Estimates, from a fitted model

ML-estimated formation enthalpy [eV/atom]
Na2CrGaTe2F16, -2.52
Cs3AlH6, -0.33
Zr2InNi, -0.47
Te0.37Se0.63, -0.03
Cd2Ga10Co3O20, -1.99
TbNi3Ga9 [R32], -0.43
Zr0.7Cd0.3O2, -3.13
Zr2PdSe6, -1.10
Fe2EuS4, -1.11
NaLuF4, -3.97
Er2Eu3GeBr2O3, -2.69
Si7Ir4, -0.56
I3N, 0.35
Dy3W2Ni6, -0.29
Y2O2Se, -3.57
ErFO, -4.23
CeTi2S6, -1.66
As0.64Au0.36, -0.01
Mn2S7, -0.53
BiAuF6, -1.65
OsHg, 0.37
Cr3GeO, -0.73
Li2ErAgF6, -3.18
TbBrS, -2.30
Dy2Mn2S7, -1.47
Cd3S2ICl, -0.84
LiN, -0.33
Li8SnSe6 [P6_3cm], -1.23
LaBrO3, -1.86
SmHg, -0.60
RbBrO2F2, -1.16
CaH8SO8, -1.49